Crystal & Space group & Functional & Estimated band gap [eV] \\
\hline
Li2Ga6AgAs3Se6 & R3 & ML-GW (G₀W₀@r2SCAN) & 1.6 \\
KCsMg2Te3 & P213 & ML-DFT-HSE06 & 3.1 \\
InCaN & P63mc, hexagonal & ML-GW (G₀W₀@r2SCAN) & 1.8 \\
FrK2Sb3Bi2 & R-3m, rhombohedral & ML-DFT-HSE06 & 0.5 \\
RaSb4O4(SO4)2(OH)2·2H2O & C2/c, monoclinic & ML-DFT-HSE06 & 5.1 \\
Zn2Ti2O5 & Cm & ML-DFT-HSE06 & 0.9 \\
Li3OCl & Pm-3m & ML-DD-RSH-CAM & 8.5 \\
TaCa3Si2B3O14 & P321, trigonal & ML-DFT-HSE06 & 6.2 \\
Sn2InCuSe4 & Ama2, orthorhombic & ML-DFT-HSE06 & 0.8 \\
C14H14FNO2 & P-1 & ML-DFT-HSE06 & 4.0 \\
B5H6N2O4 & C2/c, monoclinic & ML-DFT-HSE06 & 6.7 \\
RhMn2O4 & P-1, triclinic & ML-DFT-HSE06 & 1.6 \\
Hg4As2Se3 & P2221 & ML-DFT-HSE06 & 1.0 \\
NaScW2Si6Ti12 & P63/mcm, hexagonal & ML-DFT-HSE06 & 0.0 \\
GaNi5Mn2 & I4/mmm, tetragonal & ML-DFT-HSE06 & 0.0 \\
Mo2MnTi3Si6O24 & R3, rhombohedral & ML-DFT-HSE06 & 1.6 \\